Estimates, from a fitted model

ML-estimated C11 (Ce0.39Y0.61): 47 gigapascals
ML-estimated C11 (LuFe2B2C): 320 gigapascals